Estimates, from a fitted model

For each compound: ML-estimated isotropic shear modulus [GPa]; ML-estimated total thermal conductivity [W/(m K)]; ML-estimated Young modulus [GPa]
MgAlAgSb2 is 22.8 1.6 60
SnSe0.85S0.15 is 19.5 1.1 46
Zr0.15Hf0.85 is 51 22 130
cubic TaSi (Fm-3m) is 111 27 290
ReH8N2Cl6 is 7.8 1.4 20
Cs2Rb3Ni3Au2F17 is 15.8 0.9 41
Ti0.05Hf0.95C0.967 is 191 31 440
CrNbS4 is 32.7 5.1 78
Nd2Ta2O7Cl2 is 55 2.0 140
NaGaSi3O8 is 32.1 2.4 80
TbScSi3O9 is 66 4.5 180
CrRh3 is 135 57 350
Yb2Si is 25.4 1.7 63
YNi5Au3 is 54 30 150
Fe0.07Cr1.93O3 is 113 12 290
Ti3Al1.1Pd0.03C1.77 is 122 31 290